Predictions of a model fitted to DFT for materials that may not exist (not calculations).

ML-r2SCAN+rVV10 predicts that Fm-3m Cs2GeF6(111) on I4/mmm KAgO(110) (remark: this method failed a lab check) has a work of separation of 0.24 J/m².
ML-r2SCAN+rVV10 gives TlMg2Ca2N (Cmcm, No. 63) an estimated band gap of 0.00 eV.
ML-r2SCAN with HSE06's shift gives glassy indium tin tungsten gallium oxide (Sn/(In+Sn+W+Ga) = 0.24, W/(In+Sn+W+Ga) = 0.17, Ga/(In+Sn+W+Ga) = 0.09) (remark: a learned potential made the glass; this method failed a lab check) an estimated Tauc gap of 3.22 eV.
ML-r2SCAN+rVV10 predicts that LaS$_2$ (C2/m) has a mean lattice thermal conductivity with one isotope of each element at 300 K by the Boltzmann equation in r2SCAN of 5.8 W/(m K).
ML-r2SCAN+D4 gives TiWO$_5$ (C2/m) a bulk modulus of 127 GPa.
ML-r2SCAN+rVV10 gives single-layer MoS$_2$/As (0001) a unrelaxed work of separation of 0.28 J/m².
ML-HSE06 on a learned potential's paths predicts that oxygen vacancy diffusion in Sc$_2$O$_3$ (Pbcn) (ion charge: -2, path: the easiest) has a migration barrier of 0.79 eV.
ML-r2SCAN+rVV10 gives Sb (0001)/bixbyite-structured Y$_2$O$_3$ (110) (remark: this method failed a lab check) a work of separation of 0.46 J/m².